These calculated values have been blurred a little, so none is exact

SrTiO3 (I4/mcm), Ge interstitial in the +4 charge state, tetragonal; approximate r2SCAN; activation energy for migration (in all three dimensions): 0.78 eV
Ga2O3 (C2/m), migration of interstitial S, β-phase, charge +2; approximate r2SCAN; hopping barrier for long-range diffusion (along [0 1 0]): 1.03 eV
wurtzite GaN, cadmium on the gallium site beside a B_Ga substitution; approximate HSE06; binding energy (positive if they attract) (Fermi level at the valence band's top): 0.41 eV
InGaZnO4 (P2/m), interstitially diffusing Al, q = +3, ordered crystalline; approximate r2SCAN (remark: r2SCAN's barrier changed by +0.46 eV from the smaller supercell to the larger, so it may not be converged in the cell's size; In r2SCAN a form with the displaced host atom further from the guest, or the host further rearranged, lies up to 0.2 eV below the lowest compact form); long-range migration barrier (along [0 1 0]): 1.36 eV